crystal  theory  valence band step from the substrate to the film [eV]
F-43m BP(110) on Pnma GaO2H(100)  ML-r2SCAN+rVV10 with HSE06 band edges  3.66
hexagonal BN(0001)/cubic Rb2SnCl6(111) heterojunction  ML-r2SCAN+rVV10 with HSE06 band edges  1.31
Pnma GeS(001) on I-42d CuGaS2(103)  ML-r2SCAN+rVV10 with HSE06 band edges  0.23
rhombohedral BaB2O4(11-20)/orthorhombic V2MoO8(010) heterojunction  ML-r2SCAN+rVV10 with HSE06 band edges  -0.31